Learned estimates of DFT results for real and hypothetical materials:

GaZn₂VAlTi (space group Imma), (101) surface / ML-DFT-r2SCAN / surface energy 1.7 J/m^2
Ba3O3Se (space group C2/m), (011) surface / ML-DFT-r2SCAN / surface energy 0.5 J/m^2